Estimates for ideal, clean interfaces

## I4/mcm Mo2B(101) on P6/mmm YSi2(10-10)
ML-predicted r2SCAN+rVV10 results
work of interfacial separation: 4.2 J/m^2